Machine-learning estimates for real and hypothetical materials (not first-principles results)

We ran ML-r²SCAN on crystalline W3ScN4 on amorphous Al2O3 (remark: a learned potential made the glass) and found that its unrelaxed interfacial separation energy per unit area is 1.48 J/m².
When the Ru₃Ti/a-HfO₂ interface is calculated with ML-r²SCAN (remark: a learned potential made the glass), the unrelaxed interfacial separation energy per unit area is 2.72 J/m².
We ran ML-r²SCAN on CoZn on amorphous Al2O3 (remark: a learned potential made the glass) and found that its unrelaxed interfacial separation energy per unit area is 0.84 J/m².
We ran ML-r²SCAN on the crystalline TaVC₂/a-Al₂O₃ interface (remark: a learned potential made the glass) and found that its unrelaxed interfacial separation energy per unit area is 1.18 J/m².
When the crystalline Ti₃AlC₄/a-HfO₂ interface is calculated with ML-r²SCAN (remark: a learned potential made the glass), the unrelaxed interfacial separation energy per unit area is 3.55 J/m².
We ran ML-r²SCAN on LuBi on amorphous Al2O3 (remark: a learned potential made the glass) and found that its unrelaxed interfacial separation energy per unit area is 1.57 J/m².
When the largely disordered Ca₃Pt/a-ZrO₂ interface, interfacial oxygen 2 nm⁻² is calculated with ML-r²SCAN (remark: a learned potential made the glass), the unrelaxed interfacial separation energy per unit area is 3.64 J/m².
We ran ML-r²SCAN on the largely disordered CaW/a-HfO₂ interface, interfacial oxygen 4.5 nm⁻² (remark: a learned potential made the glass) and found that its unrelaxed interfacial separation energy per unit area is 3.23 J/m².
We ran ML-r²SCAN on Mn3Cu on amorphous HfSiO4 (remark: a learned potential made the glass) and found that its unrelaxed interfacial separation energy per unit area is 1.00 J/m².
We ran ML-r²SCAN on crystalline Ir3Zr on amorphous Al2O3 (remark: a learned potential made the glass) and found that its unrelaxed interfacial separation energy per unit area is 2.78 J/m².
We ran ML-r²SCAN on Ta3Tl on amorphous SiO2 (remark: a learned potential made the glass) and found that its unrelaxed interfacial separation energy per unit area is 0.65 J/m².
We ran ML-r²SCAN on the Ir₃Sr/a-ZrO₂ interface (remark: a learned potential made the glass) and found that its unrelaxed interfacial separation energy per unit area is 2.34 J/m².
When crystalline W3Nb on amorphous ZrO2 is calculated with ML-r²SCAN (remark: a learned potential made the glass), the unrelaxed interfacial separation energy per unit area is 3.30 J/m².
When the largely disordered Al₃Pt/a-ZrO₂ interface is calculated with ML-r²SCAN (remark: a learned potential made the glass), the unrelaxed interfacial separation energy per unit area is 2.54 J/m².
We ran ML-r²SCAN on the crystalline Si₃MoC₄/a-Al₂O₃ interface (remark: a learned potential made the glass) and found that its unrelaxed interfacial separation energy per unit area is 1.75 J/m².
We ran ML-r²SCAN on AlSc on amorphous HfO2 with 7 O/nm² between them (remark: a learned potential made the glass) and found that its unrelaxed interfacial separation energy per unit area is 3.39 J/m².
We ran ML-r²SCAN on the IrTc/a-ZrO₂ interface (remark: a learned potential made the glass) and found that its unrelaxed interfacial separation energy per unit area is 2.54 J/m².
When the ZrSi₃/a-HfSiO₄ interface is calculated with ML-r²SCAN (remark: a learned potential made the glass), the unrelaxed interfacial separation energy per unit area is 0.95 J/m².
When the largely disordered Zr₃Ti/a-Al₂O₃ interface, interfacial oxygen 2 nm⁻² is calculated with ML-r²SCAN (remark: a learned potential made the glass), the unrelaxed interfacial separation energy per unit area is 3.66 J/m².
When the MoPd/a-Al₂O₃ interface, interfacial oxygen 7 nm⁻² is calculated with ML-r²SCAN (remark: a learned potential made the glass), the unrelaxed interfacial separation energy per unit area is 1.81 J/m².
We ran ML-r²SCAN on the Mg/a-Al₂O₃ interface (remark: a learned potential made the glass) and found that its unrelaxed interfacial separation energy per unit area is 1.51 J/m².
When the crystalline RuN/a-Al₂O₃ interface is calculated with ML-r²SCAN (remark: a learned potential made the glass), the unrelaxed interfacial separation energy per unit area is 1.38 J/m².
We ran ML-r²SCAN on the RuTi/a-SiO₂ interface (remark: a learned potential made the glass) and found that its unrelaxed interfacial separation energy per unit area is 2.29 J/m².
We ran ML-r²SCAN on the largely disordered AuBi/a-HfO₂ interface, interfacial oxygen 2 nm⁻² (remark: a learned potential made the glass) and found that its unrelaxed interfacial separation energy per unit area is 1.52 J/m².